Ir(001) on Li2O(110) (antifluorite structure) by ML-r2SCAN+rVV10 with HSE06 band edges => n-type Schottky barrier height 3.8 eV
interface between Pb(001) and fluorite-type SrF2(110) by ML-r2SCAN+rVV10 with HSE06 band edges => n-type Schottky barrier height 4.1 eV